# Properties predicted by machine learning for real and hypothetical materials

According to ML-DFT (r2SCAN), HfB2 on H-terminated diamond(110) has an interface energy of 2.20 J/m².

According to ML-r2SCAN+rVV10, a CuGdRaS3(011) slab [Cmcm, No. 63] (from the bulk band edges) has an ionization potential of 5.18 eV.

According to ML-DFT (r2SCAN), K8Ca15Ti6PoS42 [Pmc21] has a shear modulus of 19.9 GPa.

According to ML-r2SCAN+rVV10, a MgCaBaSb2(130) slab [Cmc2_1, No. 36] has an ionization potential of 3.50 eV.